Estimates for ideal, clean interfaces

- P6422 TaSi2 (10-10)/Fd-3m Ge (110): ML-estimated r2SCAN+rVV10 (remark: this method failed a lab check: work of separation) interface separation energy 2.49 J/m2
- I4/mmm HfH2 (112)/I41md NbAs (001): ML-estimated r2SCAN+rVV10 interface separation energy 2.96 J/m2
- Fm-3m Pt (110)/P6/mmm TaB2 (0001): ML-estimated r2SCAN+rVV10 interface separation energy 5.98 J/m2
- Fm-3m HoS (100)/P42/nmc ZrO2 (001): ML-estimated r2SCAN+rVV10 (remark: this method failed a lab check: work of separation) interface separation energy 1.28 J/m2
- Pm-3m RuAl (110)/F-43m GaAs (110): ML-estimated r2SCAN+rVV10 (remark: this method failed a lab check: work of separation) interface separation energy 2.22 J/m2
- P63/mmc VP (10-10)/I41/amd WB (001): ML-estimated r2SCAN+rVV10 interface separation energy 3.87 J/m2
- Pnma TcP3(100) on I41/a CaWO4(001): ML-estimated r2SCAN+rVV10 interface separation energy 0.36 J/m2
- P42/mnm IrO2 (110)/P6/mmm CoSn (0001): ML-estimated r2SCAN+rVV10 interface separation energy 2.71 J/m2
- I4/mmm SrO2 (001)/F-43m ZnS (100): ML-estimated r2SCAN+rVV10 interface separation energy 0.48 J/m2
- Fdd2 PdF4(110) on Pnma SrZnO2(001): ML-estimated r2SCAN+rVV10 interface separation energy 2.25 J/m2
- P-62m TaN (10-10)/Cmmm BiTi8O7 (010): ML-estimated r2SCAN+rVV10 interface separation energy 3.22 J/m2
- Fm-3m BaO (100)/Pnma NdRhO3 (001): ML-estimated r2SCAN+rVV10 interface separation energy 1.15 J/m2